ML estimates for possibly hypothetical materials.

* Cd impurity in Cu at T = 900 K: ML-DFT-r2SCAN grain boundary segregation free energy -0.5 eV
* ZrAg/β-Ga2O3 (001) interface: ML-DFT-r2SCAN γ_int -3.2 J/m²
* Y6U2Ti3W2O27 (P-1): ML-r2SCANh (remark: without LO-TO splitting) highest Γ-point phonon frequency 887 cm^-1
* BeCrSiN3 (Cc): ML-DFT-r2SCAN bulk modulus B 227 GPa
* 1L BiOI/ZrSiTe: ML-r2SCAN+rVV10 rigid work of separation 0.2 J/m²
* Sn (100) deposited on Na2O (110) (antifluorite structure): ML-r2SCAN+rVV10 (remark: this method failed a lab check) W_sep 0.9 J/m²
* film of β-Mo2N (101) on cubic GaP (100): ML-r2SCAN+rVV10 (remark: this method failed a lab check) W_sep 3.7 J/m²
* junction between InxGa1−xSb (x = 0.25) and In0.4375Al0.0625Ga0.5As, pseudomorphic on InAs(110): ML-HSE06 + spin-orbit coupling (remark: this method failed a lab check) conduction band offset of In0.4375Al0.0625Ga0.5As with respect to In0.25Ga0.75Sb -0.9 eV
* V2Cl3F (C2/m): ML-r2SCAN+U and HSE06 static dielectric constant ε0 4.5
* hafnium beryllium fluoride Hf3BeF5 (#189): ML-DFT-r2SCAN electrical resistivity at 300 K 78 micro-ohm cm
* gallium gold oxide GaAu3O6 (#12): ML-r2SCAN+U conduction-band effective mass 1.1 m_e
* Ti3InC (Pm-3m): ML-DFT-r2SCAN bulk modulus B 156 GPa
* Mg-Ni-Zn compound Mg2NiZn (#11): ML-DFT-r2SCAN elastic shear modulus 31 GPa
* amorphous Hf0.8Sb0.2O2.1 gate dielectric on Si: ML-r2SCAN with hybrid band edges (remark: a learned potential made the glass; this method failed a lab check) conduction band offset (Hf0.8Sb0.2O2.1 relative to Si) 1.1 eV
* sodium silver selenide NaAgSe4 (#19), neutral Ag-site vacancy, Ag-rich chemical potentials: ML-DFT-r2SCAN formation enthalpy 1.0 eV
* CaSi2/6H-SiC (0001) interface: ML-r2SCAN with HSE06 band edges (remark: this method failed a lab check) electron injection barrier 0.8 eV
* WMo3Se4S4 (P321): ML-DFT-HSE06 estimated band gap Eg 1.1 eV
* amorphous Si52La37Al11 oxide: ML-DFT-r2SCAN (remark: a learned potential made the glass) estimated band gap (tail states included) 4.5 eV
* scandium tantalate (1-20) (#2): an ML model of the study of adsorption in HSE06+D4 (starting from r2SCAN's structures) C adsorption energy (HSE06+D4) 4.8 eV
* GaAl(SbO3)2 (#148): ML-DFT-r2SCAN (remark: without LO-TO splitting) highest Γ-point phonon frequency 761 cm^-1
* strontium titanium zinc nitride Sr7Ti2ZnN8 (#6), (102)-oriented surface: ML-DFT-r2SCAN E_vac − E_VBM 2.3 eV
* Ru2HfAl (F-43m): ML-DFT-r2SCAN plasma energy 4.5 eV
* Ga2GeF6 (Fm-3m): ML-DFT-r2SCAN estimated band gap Eg 4.1 eV
* crystalline Nb3ZrN4/amorphous HfSiO4 gate stack: ML-DFT-r2SCAN (remark: a learned potential made the glass; this method failed a lab check) effective workfunction Φ_eff 4.3 eV